InTaO4(010) [P2/c] with a Hf(10-10) [P6_3/mmc] overlayer by ML-r²SCAN+rVV10 (remark: this method failed a lab check) → work of separation W_sep 3.44 J m⁻²
BaB2Se6(001) [Cmce] with a Hf3SiC2(0001) [P6_3/mmc] overlayer by ML-r²SCAN+rVV10 (remark: this method failed a lab check) → work of separation W_sep 3.09 J m⁻²
Pb2ZrTiO6(110) [I4mm] [perovskite (100)] with a Rb2Se(110) [Fm-3m] overlayer by ML-r²SCAN+rVV10 (remark: this method failed a lab check) → work of separation W_sep 0.88 J m⁻²
PtIn2(110) [Fm-3m] with a CoAl(110) [Pm-3m] overlayer, lattice match 2 by ML-r²SCAN+rVV10 (remark: this method failed a lab check) → work of separation W_sep 2.61 J m⁻²
La(0001) [P6_3/mmc] with a SrMg2Bi2(10-11) [P-3m1] overlayer by ML-r²SCAN+rVV10 (remark: this method failed a lab check) → work of separation W_sep 1.28 J m⁻²
R-3 CaSnF6(01-12) on P63/mmc MoS2(0001) by ML-r²SCAN+rVV10 (remark: this method failed a lab check) → work of separation W_sep 0.20 J m⁻²
OsAs2(101) [Pnnm] with a SiO2(001) [P4_32_12] overlayer by ML-r²SCAN+rVV10 (remark: this method failed a lab check) → work of separation W_sep 1.67 J m⁻²
LaAlO3(100) [Pm-3m] with an Au(100) [Fm-3m] overlayer, lattice match 3 by ML-r²SCAN+rVV10 (remark: this method failed a lab check) → work of separation W_sep 1.12 J m⁻²
Zn2PN3(100) [Cmc2_1] with a Zr2N2S(0001) [P6_3/mmc] overlayer by ML-r²SCAN+rVV10 (remark: this method failed a lab check) → work of separation W_sep 1.45 J m⁻²
Zr3GeO8(001) [I-42m] with an YAg(110) [Pm-3m] overlayer by ML-r²SCAN+rVV10 (remark: this method failed a lab check) → work of separation W_sep 2.58 J m⁻²
I4/mmm Ba2ZrO4(110) on P42/mnm SnO2(101) by ML-r²SCAN+rVV10 (remark: this method failed a lab check) → work of separation W_sep 1.82 J m⁻²
DyH2(111) [Fm-3m] with a Rh2O3(001) [Pbcn] overlayer by ML-r²SCAN+rVV10 (remark: this method failed a lab check) → work of separation W_sep 3.77 J m⁻²
R-3m Bi(0001) on P63/mcm Zr5Si3(10-10) by ML-r²SCAN+rVV10 (remark: this method failed a lab check) → work of separation W_sep 2.07 J m⁻²
NiSi2(110) [Fm-3m] with a Cu2O(110) [Pn-3m] overlayer by ML-r²SCAN+rVV10 (remark: this method failed a lab check) → work of separation W_sep 1.88 J m⁻²
I4/mcm Mo5Ge3(110) on Cmcm Ta3N5(001) by ML-r²SCAN+rVV10 (remark: this method failed a lab check) → work of separation W_sep 2.78 J m⁻²
SrSn(010) [Cmcm] with a RuO2(101) [P4_2/mnm] overlayer by ML-r²SCAN+rVV10 (remark: this method failed a lab check) → work of separation W_sep 1.84 J m⁻²
F-43m ZnSe(100) on I4/mmm Sr3Ti2O7(001) by ML-r²SCAN+rVV10 (remark: this method failed a lab check) → work of separation W_sep 0.98 J m⁻²
ZnGeO3(0001) [R-3] with a HfB2(10-11) [P6/mmm] overlayer by ML-r²SCAN+rVV10 (remark: this method failed a lab check) → work of separation W_sep 1.40 J m⁻²
Hf3Ge2(100) [P4/mbm] with an YGa2(11-20) [P6/mmm] overlayer by ML-r²SCAN+rVV10 (remark: this method failed a lab check) → work of separation W_sep 2.88 J m⁻²
GaAs(100) [F-43m] with a La2Hf2O7(110) [Fd-3m] overlayer by ML-r²SCAN+rVV10 (remark: this method failed a lab check) → work of separation W_sep 0.82 J m⁻²
BiTaO4(010) [Pnna] with a PdCoO2(0001) [R-3m] overlayer by ML-r²SCAN+rVV10 (remark: this method failed a lab check) → work of separation W_sep 1.63 J m⁻²
Bi12GeO20(110) [I23] with an In2O3(110) [Ia-3] overlayer by ML-r²SCAN+rVV10 (remark: this method failed a lab check) → work of separation W_sep 1.31 J m⁻²
Pnma SrZnO2(100) on I41/a SrMoO4(001) by ML-r²SCAN+rVV10 (remark: this method failed a lab check) → work of separation W_sep 0.92 J m⁻²
AgAlSe2(110) [I-42d] with a Si(111) [Fd-3m] overlayer by ML-r²SCAN+rVV10 (remark: this method failed a lab check) → work of separation W_sep 1.49 J m⁻²